Estimated by a model fitted to DFT

monoclinic SrAl4O7 (110) covered by rhombohedral InSe (0001) by ML-predicted r2SCAN+rVV10 -> work of separation 0.42 J/m²
cubic Na (100) covered by tetragonal NbAs (103) by ML-predicted r2SCAN+rVV10 -> work of separation 1.11 J/m²
cubic SrO (100) covered by orthorhombic SrSn (001) by ML-predicted r2SCAN+rVV10 (remark: this method failed a lab check: work of separation) -> work of separation 0.51 J/m²
Pm-3m CoGa(110) on R-3m TlBiS2(10-14) by ML-predicted r2SCAN+rVV10 (remark: this method failed a lab check: work of separation) -> work of separation 1.43 J/m²